Surrogate-model predictions

With ML-r2SCAN+rVV10, we obtain for a film of LaSn<sub>3</sub>(100) on CdUO<sub>4</sub>(010) (remark: this method failed a lab check: work of separation) a work of separation W<sub>sep</sub> of 1.47 J/m2.
Calculations on a film of TaRu(110) on Nb<sub>3</sub>Se<sub>4</sub>(11-20) with ML-r2SCAN+rVV10 yield a work of separation W<sub>sep</sub> of 2.19 J/m2.
Calculations on a film of α-W(100) on LaGa<sub>2</sub>(0001) with ML-r2SCAN+rVV10 yield a work of separation W<sub>sep</sub> of 3.75 J/m2.
Calculations on Ta<sub>2</sub>B(101) covered by CuPd(110) with ML-r2SCAN+rVV10 (remark: this method has passed no lab check, and failed one on pairs that react) yield a work of separation W<sub>sep</sub> of 4.56 J/m2.
Calculations on a film of Be(0001) on perovskite CaSnO<sub>3</sub>(001) with ML-r2SCAN+rVV10 (remark: this method failed a lab check: work of separation) yield a work of separation W<sub>sep</sub> of 2.91 J/m2.
With ML-r2SCAN+rVV10, we obtain for a film of Mo(100) on Rb<sub>2</sub>Se(110) (remark: this method failed a lab check: work of separation) a work of separation W<sub>sep</sub> of 1.03 J/m2.
With ML-r2SCAN+rVV10, we obtain for a film of Cu<sub>15</sub>Si<sub>4</sub>(110) on PtAl(110) a work of separation W<sub>sep</sub> of 3.29 J/m2.
Calculations on a film of Pt<sub>2</sub>Si(101) on Ti<sub>2</sub>InN(0001) with ML-r2SCAN+rVV10 yield a work of separation W<sub>sep</sub> of 4.4 J/m2.
Calculations on Cmcm Hf3AlN(001) on P42/nmc Nb4O5(201) with ML-r2SCAN+rVV10 yield a work of separation W<sub>sep</sub> of 2.99 J/m2.
With ML-r2SCAN+rVV10, we obtain for a film of Nb(100) on As(0001) a work of separation W<sub>sep</sub> of 3.31 J/m2.
Calculations on a film of Fe(110) on La<sub>2</sub>SiO<sub>5</sub>(100) with ML-r2SCAN+rVV10 (remark: this method failed a lab check: work of separation) yield a work of separation W<sub>sep</sub> of 1.01 J/m2.
With ML-r2SCAN+rVV10, we obtain for a film of PtAl(110) on cubic C(110) (remark: this method failed a lab check: work of separation) a work of separation W<sub>sep</sub> of 3.67 J/m2.
Calculations on a film of Sc<sub>2</sub>S<sub>3</sub>(001) on InGaAs<sub>2</sub>(100) [zincblende (110)] with ML-r2SCAN+rVV10 yield a work of separation W<sub>sep</sub> of 0.53 J/m2.
With ML-r2SCAN+rVV10, we obtain for a film of Mo(100) on Cu<sub>2</sub>CdSiSe<sub>4</sub>(010) (remark: this method failed a lab check: work of separation) a work of separation W<sub>sep</sub> of 2.55 J/m2.
With ML-r2SCAN+rVV10, we obtain for a film of Ti<sub>3</sub>Al(0001) on PdGa(110) a work of separation W<sub>sep</sub> of 3.63 J/m2.
With ML-r2SCAN+rVV10, we obtain for a film of TaMoN(001) on Sb<sub>2</sub>Te(0001) a work of separation W<sub>sep</sub> of 0.84 J/m2.
With ML-r2SCAN+rVV10, we obtain for a film of Nb(100) on Xe(100) (remark: this method failed a lab check: work of separation) a work of separation W<sub>sep</sub> of 0.22 J/m2.
Calculations on a film of AgGaSe<sub>2</sub>(101) on RuSb<sub>2</sub>(010) with ML-r2SCAN+rVV10 yield a work of separation W<sub>sep</sub> of 0.72 J/m2.
Calculations on a film of RbO(001) on NdAlO<sub>3</sub>(10-14) with ML-r2SCAN+rVV10 yield a work of separation W<sub>sep</sub> of 0.28 J/m2.
Calculations on a film of Er(10-10) on Ga(001) with ML-r2SCAN+rVV10 yield a work of separation W<sub>sep</sub> of 2.82 J/m2.
With ML-r2SCAN+rVV10, we obtain for Os(0001) on Ga2O3(010) (β-gallia structure) (remark: this method failed a lab check: a work of adhesion's change between two substrates) a work of separation W<sub>sep</sub> of 2.17 J/m2.
Calculations on a film of Ru(10-10) on Bi<sub>2</sub>TeO<sub>5</sub>(100) with ML-r2SCAN+rVV10 (remark: this method failed a lab check: work of separation) yield a work of separation W<sub>sep</sub> of 1.32 J/m2.
With ML-r2SCAN+rVV10, we obtain for a film of Bi<sub>3</sub>Se<sub>4</sub>(0001) on SrO(100) (remark: this method failed a lab check: work of separation) a work of separation W<sub>sep</sub> of 0.32 J/m2.
With ML-r2SCAN+rVV10, we obtain for Ir(001) on TaSi2(10−11) (C40 structure) (remark: this method has passed no lab check, and failed one on pairs that react) a work of separation W<sub>sep</sub> of 5.15 J/m2.